Neural-network predictions for known or invented materials

| compound | symmetry | case | theory | result |
|---|---|---|---|---|
| C6H7IN2S | P-1 | temperature: 300 | ML-r²SCAN+rVV10 | isotropic average of the lattice thermal conductivity tensor at 300 K without isotopic disorder (phonon Boltzmann equation, r2SCAN meta-GGA) 1.31 W/(m K) |
| Si7Sn2Se8S8 | P4/mmm | temperature: 300 | ML-r²SCAN+rVV10 | isotropic average of the lattice thermal conductivity tensor at 300 K without isotopic disorder (phonon Boltzmann equation, r2SCAN meta-GGA) 0.88 W/(m K) |
| K2PtAs2Se6 | P-3 | at 300 K | ML-r2SCAN | lattice thermal conductivity without isotope scattering 0.92 W/(m K) |
| ZnHf2Lu2B2O11 | Fd-3m | - | ML-r2SCAN | isotropic average of the lattice thermal conductivity tensor at 300 K without isotopic disorder (phonon Boltzmann equation, r2SCAN meta-GGA) 3.4 W/(m K) |
| Mn6O7F5 | Amm2 | at 300 K | ML-r²SCAN+U+rVV10 | lattice thermal conductivity without isotope scattering 10.9 W/(m K) |
| InB2AlO6 | C2/c | - | ML-r2SCAN | isotropic average of the lattice thermal conductivity tensor at 300 K without isotopic disorder (phonon Boltzmann equation, r2SCAN meta-GGA) 15.1 W/(m K) |
| LiCaN3 | C2/m | T = 300 K | ML-r2SCAN | lattice thermal conductivity without isotope scattering 4.2 W/(m K) |
| weberite-type NbNd3O7 | Cmcm | T = 300 K | ML-r²SCAN+U | lattice thermal conductivity without isotope scattering 2.19 W/(m K) |